Predictions of a model fitted to DFT for real and hypothetical materials.

YGa6 on c-BN(110) was studied in ML-DFT-r2SCAN, where its interface energy per unit area equals 3.0 J/m^2.

V3Sb deposited on β-Ga2O3 (001) was studied in ML-DFT-r2SCAN, where its interface energy per unit area equals 0.3 J/m^2.

V3Sn deposited on GaSb (110) was studied in ML-DFT-r2SCAN, where its interface energy per unit area equals 0.9 J/m^2.

Within ML-DFT-r2SCAN, Hf5Ge3 deposited on ZnSe (110) is found to have an interface energy per unit area of 0.3 J/m^2.